Crystal & Space group & Case & Method & Remark & Result \\
\hline
aluminum silicon yttrium titanium oxide glass (Al$_{0.4}$Si$_{0.35}$Y$_{0.21}$Ti$_{0.04}$O$_{1.695}$) & - & - & ML-r2SCAN & a learned potential made the glass & formation energy -3.2 eV/atom \\
Ti3P & P42/n & (110) surface & ML-r2SCAN & - & surface energy 2.0 J/m2 \\